Surrogate-model predictions

{"compound": "AgAlTe2(101)/PbTi3O7(100) interface", "method": "estimated r2SCAN+rVV10", "work of separation per unit area [J/m2]": 0.38}
{"compound": "Ti5Se4(100)/KBr(100) interface", "method": "estimated r2SCAN+rVV10", "remark": "this method failed a lab check: work of separation", "work of separation per unit area [J/m2]": 0.27}
{"compound": "film of Pd(001) on Al2SiO5(001)", "method": "estimated r2SCAN+rVV10", "remark": "this method failed a lab check: a work of adhesion's change between two substrates", "interface separation energy [J/m2]": 1.02}
{"compound": "ZrS(001)/K2PdCl4(201) interface", "method": "estimated r2SCAN+rVV10", "remark": "this method failed a lab check: work of separation", "work of separation per unit area [J/m2]": 0.46}
{"compound": "P6/mmm FeSn(10-10) on Pm-3m PrCd(100)", "method": "estimated r2SCAN+rVV10", "work of separation per unit area [J/m2]": 2.74}
{"compound": "film of TiN(001) on VC(110)", "method": "estimated r2SCAN+rVV10", "remark": "this method has passed no lab check, and failed one on pairs that react", "interface separation energy [J/m2]": 2.68}
{"compound": "TiSe(10-10)/Pd(100) interface", "method": "estimated r2SCAN+rVV10", "work of separation per unit area [J/m2]": 2.7}
{"compound": "Cu2SnTe3(010)/Cu2ZnSiTe4(103) interface", "method": "estimated r2SCAN+rVV10", "remark": "this method failed a lab check: work of separation", "work of separation per unit area [J/m2]": 0.33}
{"compound": "W5Si3(101)/Pd7Se2(100) interface", "method": "estimated r2SCAN+rVV10", "work of separation per unit area [J/m2]": 3.76}
{"compound": "TmTl(111)/PtGe2(101) interface", "method": "estimated r2SCAN+rVV10", "work of separation per unit area [J/m2]": 2.5}
{"compound": "Fd-3m HfW2(110) on Cmcm YGe3(010)", "method": "estimated r2SCAN+rVV10", "work of separation per unit area [J/m2]": 4.23}
{"compound": "P6/mmm TiB2(0001) on F-43m AlAs(111)B", "method": "estimated r2SCAN+rVV10", "remark": "this method failed a lab check: work of separation", "work of separation per unit area [J/m2]": 3.68}
{"compound": "LuIr2(111)/NbB(001) interface", "method": "estimated r2SCAN+rVV10", "work of separation per unit area [J/m2]": 5.2}
{"compound": "TiIr3(100)/LaTaO4(001) interface", "method": "estimated r2SCAN+rVV10", "remark": "this method failed a lab check: work of separation", "work of separation per unit area [J/m2]": 1.76}
{"compound": "CuBSe2(101)/MgTiO3(01-12) interface", "method": "estimated r2SCAN+rVV10", "work of separation per unit area [J/m2]": 0.71}
{"compound": "P6422 TaSi2(0001) on Im-3m V(110)", "method": "estimated r2SCAN+rVV10", "work of separation per unit area [J/m2]": 5.46}